Surrogate-model predictions

| compound | space group | case | functional | result |
|---|---|---|---|---|
| monoclinic hafnia | P21/c, monoclinic | complex of Hf-site Cu and Hf-site In (CuHf–InHf) | ML-HSE06 | E_bind (energy released on pairing) for Fermi energy at mid-gap -0.15 eV |
| IGZO (InGaZnO4) | P2/m, monoclinic | complex of Ga-site Hf and Ga-site Zr (HfGa–ZrGa), atomically ordered alloy | surrogate HSE06 | E_bind (energy released on pairing) for neutral defects -0.09 eV |